These calculated values have been blurred a little, so none is exact.

Next is a bilayer with ZrSe2 on top of MoSeTe (remark: unreliable, as it has next to no gap), where approximate r2SCAN+rVV10 with HSE06 band edges puts the electron barrier from the lower sheet into the upper at about -1.14 eV.
For Sb for Si in plane 4 (site 4, with 4 Si as neighbours) at a contact of amorphous Ti0.50Si0.50 on Si, sample 14, the approximate HSE06+SOC shift of the electron barrier is about -0.49 eV.
The value we adopt for the approximate r2SCAN+rVV10 with HSE06 band edges electron barrier from the lower sheet into the upper of MoSeTe on WSeS is 0.5 eV.
This section concerns the Ir Σ5(310) GB with Cl substituting for Ir at the expanded site, whose segregation energy per defect in approximate r2SCAN (Ansatz, on a learned potential's structure, mesh ang: 32) is about -2.55 eV.
Note on a complex of a C substitutional on Ga and a Mn substitutional on Ga (CGa–MnGa) in GaN: binding energy (positive if they attract) (between neutral defects) with approximate HSE is 2.33 eV.
Within approximate HSE, the segregation energy (from the interior of InP) for Al_Ga or Al_In at the In0.5Ga0.5As/InP(001) interface (1.43·10¹⁴ at./cm²) comes to about 0.03 eV.
For diffusion of Ag-site Co via Ag vacancies in Ag, the vacancy formation energy expected from approximate r²SCAN is about 0.43 eV.
Next is a complex of a N interstitial and an O interstitial (N_i–O_i) in Si, where approximate HSE puts the binding energy (positive if they attract) (N_i(+1) + O_i(0) → N_i–O_i(+1)) at about 2.35 eV.
Note on an interfacial Se_Ge or Se_Si defect in the Si0.75Ge0.25/Si(001) heterostructure (1.69·10¹⁴ at./cm²) (remark: the alloy is an ordered stand-in): energy relative to the main interface site (in place of Si, in the first atomic layer of Si0.75Ge0.25) with approximate r²SCAN is 0.04 eV.
Turning to P21/c Pd7Se2(001) on P63/mmc MoSe2(0001) (remark: this method failed a lab check: a barrier's change between two metals on one substrate), the approximate r2SCAN+rVV10 with HSE06 band edges electron barrier amounts to about 0.9 eV.
Method: approximate HSE; property: segregation energy (from the interior of Si); structure: an interfacial Se_Ge or Se_Si defect in the Si0.5Ge0.5/Si(111) heterostructure (1.95·10¹⁴ at./cm²) (remark: the alloy is an ordered stand-in); value: about 0.09 eV.
The predicted electron barrier for Be in contact with AlGaSb2 (110) (remark: this method failed a lab check: a barrier's change between two contacts on one III–V crystal; this method failed a lab check: a barrier's change between two nitrides or other such compounds on Si or Ge), using approximate r2SCAN with HSE06 band edges, is about 0.2 eV.
In this work, the electron barrier from the first layer into the second for AlP/Ga0.5625In0.4375P, coherently strained to (001)-oriented GaAs at the approximate HSE06+SOC level is 0.60 eV.
